| crystal | space group | method | predicted band gap [eV] |
|---|---|---|---|
| Ca$_{7}$ZnAl$_{16}$O$_{32}$ | P$\bar{4}$3m | ML-r²SCANh | 5.66 |